Neural-network predictions for possibly hypothetical materials

[ML-r2SCAN+rVV10] KRu4Ga2As2 [I4/mmm]: Im ε_inter at ħω = 0.5 eV = 25.4
[ML-r2SCAN] ordered HfAs₀.₂₅P₀.₇₅ [P6₃/mmc]: Im ε_inter at ħω = 0.5 eV = 62
[ML-r2SCAN] Hf₃AlIr₆Pt₆ [I4/mmm]: Im ε_inter at ħω = 0.5 eV = 62
[ML-r2SCAN] CaMg₂ZnGa [I4̄m2]: Im ε_inter at ħω = 0.5 eV = 62
[ML-r2SCAN] AgCa3S4 [Pm-3m]: Im ε_inter at ħω = 0.5 eV = 6.4
[ML-r2SCAN] TbHfFeAg₂Ge₂ [P31m]: Im ε_inter at ħω = 0.5 eV = 36.3
[ML-r2SCAN+rVV10] Sc₈P₃S₄F [R3̄m]: Im ε_inter at ħω = 0.5 eV = 48
[ML-r2SCAN] VAs₃ [P321]: Im ε_inter at ħω = 0.5 eV = 28.3
[ML-r2SCAN] V4ReN2 [Cmcm]: Im ε_inter at ħω = 0.5 eV = 92
[ML-r2SCAN] Ca₂TeFe₃Ge₄ [P4̄m2]: Im ε_inter at ħω = 0.5 eV = 44.0
[ML-r2SCAN] TaRhPd [I4mm]: Im ε_inter at ħω = 0.5 eV = 39.2
[ML-r2SCAN] PbPd₃Ag [C2/c]: Im ε_inter at ħω = 0.5 eV = 68
[ML-r2SCAN] Rh₂W₅ [R3̄m]: Im ε_inter at ħω = 0.5 eV = 87
[ML-r2SCAN] Ca₇LaSc₄Pd [R3̄m]: Im ε_inter at ħω = 0.5 eV = 73
[ML-r2SCAN] Nb₂AsPt₆ [C2/m]: Im ε_inter at ħω = 0.5 eV = 67
[ML-r2SCAN+rVV10] Ca4Ni3Bi8 [P-4m2]: Im ε_inter at ħω = 0.5 eV = 91
[ML-r2SCAN] BaMo₈ [I4/mmm]: Im ε_inter at ħω = 0.5 eV = 78
[ML-r2SCAN+rVV10] AgRh₄Te₈ [F4̄3m]: Im ε_inter at ħω = 0.5 eV = 38.0
[ML-r2SCAN] Ti₅AlB₄ [Pmm2]: Im ε_inter at ħω = 0.5 eV = 42.6
[ML-r2SCAN] Zn2Co2Ni3Ge5 [P-3m1]: Im ε_inter at ħω = 0.5 eV = 59
[ML-r2SCAN] Hf₂N [F4̄3m]: Im ε_inter at ħω = 0.5 eV = 35.1
[ML-r2SCAN] SrPt3Ge2 [P63/mmc]: Im ε_inter at ħω = 0.5 eV = 30.9
[ML-r2SCAN] Zr₁₀RhRu₅ [I422]: Im ε_inter at ħω = 0.5 eV = 94
[ML-r2SCAN] TiOsB₃ [Cmcm]: Im ε_inter at ħω = 0.5 eV = 47
[ML-r2SCAN] LaCu2Nb2 [I4/mmm]: Im ε_inter at ħω = 0.5 eV = 54
[ML-r2SCAN+rVV10] FeSnAs [P2₁]: Im ε_inter at ħω = 0.5 eV = 47
[ML-r2SCAN] Ti₄NbCN₄ [R3m]: Im ε_inter at ħω = 0.5 eV = 64
[ML-r2SCAN] Ti3Zn4Ga9Cu4Os12 [R-3]: Im ε_inter at ħω = 0.5 eV = 42.4
[ML-r2SCAN] Ca₂InSnN [Pm]: Im ε_inter at ħω = 0.5 eV = 2.11
[ML-r2SCAN] Ba2Ir [Cmcm]: Im ε_inter at ħω = 0.5 eV = 17.0
[ML-r2SCAN] Ti₃Ni₃GeZn₂ [R3̄m]: Im ε_inter at ħω = 0.5 eV = 51
[ML-r2SCAN] Ba2NiPt4Sb3 [P-4m2]: Im ε_inter at ħω = 0.5 eV = 47